Machine-learning estimates, not calculations

Calculations on R-3c Ti2O3(01-12) on Fm-3m LaMg3(110) with estimated r2SCAN+rVV10 yield a work per unit area to separate the interface into two free surfaces of 1.67 J m-2.
Calculations on the P-3m1 Sb2Te (0001)/Pm-3m FeNi3 (111) interface with estimated r2SCAN+rVV10 yield a work per unit area to separate the interface into two free surfaces of 1.76 J m-2.
With estimated r2SCAN+rVV10, we obtain for P-3m1 SnSe2(0001) on Cmc21 Si2N2O(010) a work per unit area to separate the interface into two free surfaces of 0.37 J m-2.
Calculations on P4/nmm ZrS(001) on Cmcm Sr3Sn2O7(100) with estimated r2SCAN+rVV10 (remark: this method failed a lab check: work of separation) yield a work per unit area to separate the interface into two free surfaces of 0.63 J m-2.